Estimates, from a fitted model

# ML-estimated lattice parameter a [Angstrom]; ML-estimated bulk modulus B [GPa]; ML-estimated highest phonon frequency [cm⁻¹]; ML-estimated linear thermal expansion coefficient [10⁻⁶/K]; ML-estimated formation enthalpy [eV/atom]
Mg7Sc4Si5 (space group No. 139) 6.74 71 352 13.8 -0.50
CrNdSb2 (space group No. 129) 4.344 74 203 13.0 -0.73
Ba8HF6N2O3Fe (space group P-421m) 7.98 56 920 16.4 -2.8
ZnTa4S8 (space group No. 194) 8.17 94 443 10.6 -1.2
Fe2.875Ni0.25Co0.175Ge (space group P63/mmc) 5.094 150 319 13.3 -0.14
BiCeAsS2 (space group No. 129) 4.243 58 292 15.5 -1.2
N18H4Gd12Al (space group No. 204) 6.85 137 1405 9.9 -1.3
Cu2.472Pt0.2Au0.48In0.848 (space group No. 221) 5.255 129 230 16.8 -0.11
Cu6Hg3As4S11.76Se0.24 (space group R3) 7.51 58 377 9.9 -0.25
Zn0.19Cr2Cu0.81S4 (space group No. 227) 10.36 94 393 9.6 -0.8
TaZn2CrO6 (space group No. 146) 5.331 189 803 8.1 -2.4
TlF0.98Br0.02 (space group Fm-3m) 6.48 21.8 212 30.1 -1.7
CuCo2S3.34Se0.66 (space group Fd-3m) 9.11 114 395 10.3 -0.49
SmMn2Al1.47Si0.53 (space group I4/mmm) 4.879 85 366 13.9 -0.48
Pt3Rh2 (space group P-3m1) 3.116 273 216 8.6 -0.01
CuAsPt2 (space group P63/mmc) 4.439 168 229 11.2 -0.26